Machine-learning estimates, not calculations

According to ML-estimated r2SCAN+rVV10, C2/m As2Te3(100) on P4/nmm LaCuOSe(101) has a W_sep of 0.63 J m-2.

According to ML-estimated r2SCAN+rVV10, F-43m AlAs(100) on Fm-3m CaF2(110) has a W_sep of 1.18 J m-2.

At the ML-estimated r2SCAN+rVV10 level, rhombohedral MoB2-structured molybdenum diboride (011̄2) with a cadmium (0001) overlayer (remark: this method has passed no lab check, and failed one on pairs that react) shows a W_sep of 2.13 J m-2.

According to ML-estimated r2SCAN+rVV10, beryllium oxide (101̄0) covered by ZrMo₂ (100) (remark: this method failed a lab check: work of separation) has a W_sep of 1.32 J m-2.

At the ML-estimated r2SCAN+rVV10 level, chromia (0001) covered by Ti₂AlN (0001) (remark: this method failed a lab check: work of separation) shows a W_sep of 3.98 J m-2.

At the ML-estimated r2SCAN+rVV10 level, P63/mmc Mg(0001) on Cmcm Hf3AlN(001) shows a W_sep of 2.29 J m-2.

At the ML-estimated r2SCAN+rVV10 level, La(001) on Nb2C(0001) (anti-CdI2 structure) (remark: this method has passed no lab check, and failed one on pairs that react) shows a W_sep of 2.89 J m-2.

At the ML-estimated r2SCAN+rVV10 level, antimony selenide (100) covered by tantalum nitride (101̄0) [P6̄m2] (remark: this method failed a lab check: work of separation) shows a W_sep of 0.4 J m-2.

According to ML-estimated r2SCAN+rVV10, Cmcm YSi(010) on R-3m KLaS2(0001) (remark: this method failed a lab check: work of separation) has a W_sep of 0.28 J m-2.

At the ML-estimated r2SCAN+rVV10 level, thorium monotelluride (111) covered by hafnium carbide (100) shows a W_sep of 1.79 J m-2.

At the ML-estimated r2SCAN+rVV10 level, zinc fluoride (101) covered by CaGa₄O₇ (100) shows a W_sep of 1.5 J m-2.

According to ML-estimated r2SCAN+rVV10, Pt3Sn(111) on BaF2(111) (fluorite structure) (remark: this method failed a lab check: a work of adhesion's change between two substrates) has a W_sep of 0.51 J m-2.

At the ML-estimated r2SCAN+rVV10 level, silica (101) (α-cristobalite type) with a strontium (111) overlayer (remark: this method failed a lab check: a work of adhesion's change between two substrates) shows a W_sep of 0.33 J m-2.

According to ML-estimated r2SCAN+rVV10, MgAg (110) covered by YIr₂ (110) has a W_sep of 3.01 J m-2.

At the ML-estimated r2SCAN+rVV10 level, Sb₂AsS₂ (201̄) covered by cadmium cyanamide (011̄2) shows a W_sep of 0.44 J m-2.

According to ML-estimated r2SCAN+rVV10, P-62m Pd2Si(10-10) on P63mc GaN(10-10) (remark: this method failed a lab check: work of separation) has a W_sep of 2.29 J m-2.

At the ML-estimated r2SCAN+rVV10 level, NbIr (100) covered by Ru₅Si₃ (010) shows a W_sep of 4.84 J m-2.

According to ML-estimated r2SCAN+rVV10, tin(IV) fluoride (001) covered by beryllium telluride (100) has a W_sep of 1.24 J m-2.

According to ML-estimated r2SCAN+rVV10, F-43m LuNiSb(110) on P21/m HfSe3(10-1) has a W_sep of 1.78 J m-2.

According to ML-estimated r2SCAN+rVV10, strontium pyroniobate (010) covered by potassium hexachloroplatinate (110) has a W_sep of 0.25 J m-2.

At the ML-estimated r2SCAN+rVV10 level, lithium telluride (110) covered by gallium borate (101̄1) shows a W_sep of 0.88 J m-2.

According to ML-estimated r2SCAN+rVV10, lanthanum niobate (221̄) covered by barium chloride (001) has a W_sep of 0.91 J m-2.

According to ML-estimated r2SCAN+rVV10, V₃B₂ (100) covered by manganese arsenide (101̄1) has a W_sep of 3.68 J m-2.

At the ML-estimated r2SCAN+rVV10 level, potassium bromide (110) covered by Ru₇B₃ (112̄0) (remark: this method failed a lab check: work of separation) shows a W_sep of 0.79 J m-2.